crystal, symmetry, functional, result
monoclinic AuNiCo6, "C2/m, monoclinic", ML-DFT (r2SCAN), Debye temperature (ΘD) 390 K
NbZnIn4Ag2Au8, P-4m2, ML-DFT (r2SCAN), "ħω_p (intraband, unscreened) 5.12 eV"
ScNiRh, Imma, ML-DFT (r2SCAN), imaginary part of the interband dielectric function at 3 eV 15.1
rhombohedral HgLiK, "R3m, rhombohedral", ML-DFT (r2SCAN), magnetic moment per atom 0.000 μB/atom